Estimated by a model fitted to DFT

Q: What does ML-predicted r²SCAN+rVV10 give for L12 CuAu3(110)/cubic ZrRh3(110)?
A: The separation work is 4.2 J/m2.

Q: What does ML-predicted r²SCAN+rVV10 give for I4/mmm HfH2(112) on Fm-3m Rh(111)?
A: The separation work is 3.98 J/m2.

Q: What does ML-predicted r²SCAN+rVV10 give for cubic RuS2(100)/cubic CsPbCl3(100)?
A: The separation work is 0.67 J/m2.

Q: What does ML-predicted r²SCAN+rVV10 give for fcc Th(100)/monoclinic Y2Si2O7(110) (remark: this method failed a lab check: work of separation)?
A: The separation work is 1.12 J/m2.

Task: estimate the ML-predicted r²SCAN+rVV10 result for hexagonal Ti5Si3(10-10)/chalcopyrite AgInTe2(110) (remark: this method failed a lab check: work of separation).
Answer: separation work 2.13 J/m2

Q: What does ML-predicted r²SCAN+rVV10 give for P63/mmc Sr(10-11) on Fm-3m Ir(100)?
A: The separation work is 3.21 J/m2.

Q: What does ML-predicted r²SCAN+rVV10 give for I4/mmm TiGa3(101) on P4/mmm MnPd(110)?
A: The separation work is 3.1 J/m2.

Q: What does ML-predicted r²SCAN+rVV10 give for orthorhombic RuAs2(010)/rhombohedral SrCN2(01-12)?
A: The separation work is 0.62 J/m2.

Q: What does ML-predicted r²SCAN+rVV10 give for I4/mmm NbPd3(101) on P6/mmm SrPd5(10-10)?
A: The separation work is 4.95 J/m2.

Task: estimate the ML-predicted r²SCAN+rVV10 result for β′-NbRu(111)/orthorhombic AlGaN2(100) [wurtzite (11-20)] (remark: this method failed a lab check: work of separation).
Answer: separation work 3.43 J/m2

Q: What does ML-predicted r²SCAN+rVV10 give for P6/mmm La10Si8O3(10-10) on P4/mmm TiAlN2(110) [rock salt (100)]?
A: The separation work is 1.17 J/m2.

Q: What does ML-predicted r²SCAN+rVV10 give for I4/mmm VNi3(001) on I4/m Nb4N5(001)?
A: The separation work is 3.18 J/m2.